Machine-learning estimates, not calculations

| Crystal | Theory | Remark | Work of separation [J/m2] |
|---|---|---|---|
| film of Im-3m Nb(111) on Fm-3m CaO(100) | ML-r2SCAN+rVV10 | this method failed a lab check: work of separation | 1.34 |
| film of Cmcm NbB(010) on Pnma GeS(100) | ML-r2SCAN+rVV10 | this method failed a lab check: work of separation | 2.67 |